# Machine-learning estimates for real and hypothetical materials

[ML-r2SCAN+rVV10 with HSE06 band edges] P42/mnm MgF2(101) on P-4m2 Si3Ge(112) [diamond structure (110)]: valence band offset of MgF2 with respect to Si3Ge = -6.4 eV
[an ML model of the study of adsorption in HSE06+D4 (starting from r2SCAN+rVV10's structures)] FeVW6Se16 (Amm2), (001) surface: adsorption energy of sulfur from HSE06 with the D4 dispersion correction = 0.9 eV
[ML-r²SCAN] SbNS2F6 (C2/m): K0 = 13 GPa
[ML-r²SCAN] C3Lu4Nd2PoS2 (C2): heat of formation = -1.3 eV/atom
[ML-r2SCAN+rVV10] FePt(001) [P4/mmm]/SiSe2(110) [Ibam] interface (remark: this method failed a lab check): work of separation per unit area = 1.4 J/m²
[ML-r²SCAN] Co3Ir3Ru2Ti8 (Pmmm): plasma energy = 3.2 eV
[ML-r2SCAN+rVV10] TaN(100) [Fm-3m]/LaCuO2(01-12) [R-3m] interface (remark: this method failed a lab check): work of separation per unit area = 1.5 J/m²
[ML-r²SCAN] RhIn on Si(001), with segregated Pd: interface energy = -0.1 J/m²